Estimates for ideal, clean interfaces

crystal; functional; remark; result
P21/c NdSe2(100) on P-3m1 BaMg2P2(10-11); ML-r2SCAN+rVV10; -; interface separation energy 0.8 J/m2
TaSi2 (0001) deposited on Cu2S (101); ML-r2SCAN+rVV10; this method failed a lab check: work of separation; interface separation energy 2 J/m2
Cr3C2 (101) deposited on NbAu2 (10-11); ML-r2SCAN+rVV10; -; interface separation energy 3.9 J/m2
film of RuAl (110) on Zr-terminated 211 MAX-structured Zr2SnC (0001); ML-r2SCAN+rVV10; this method has passed no lab check, and failed one on pairs that react; work of interfacial separation per unit area 4.5 J/m2
Fm-3m Pt(100) on I41/amd YSi2(101); ML-r2SCAN+rVV10; -; interface separation energy 4.8 J/m2
Cu3NbS4 (100) deposited on CaCO3 (10-14); ML-r2SCAN+rVV10; -; interface separation energy 0.6 J/m2
Pm-3m LaPd3(100) on F-43m GaSb(100); ML-r2SCAN+rVV10; this method failed a lab check: work of separation; interface separation energy 2.9 J/m2
LaRh (010) deposited on ZnCr2O4 (110); ML-r2SCAN+rVV10; this method failed a lab check: work of separation; interface separation energy 2.1 J/m2